Estimated by a model fitted to DFT

Calculations on nickel germanide (001)/ScRh3(100) with surrogate r2SCAN+rVV10 yield an interfacial work of separation of 3.88 J m-2.
With surrogate r2SCAN+rVV10, we obtain for molybdenum(100)/strontium cyanamide (01-12) (remark: this method failed a lab check: work of separation) an interfacial work of separation of 1.27 J m-2.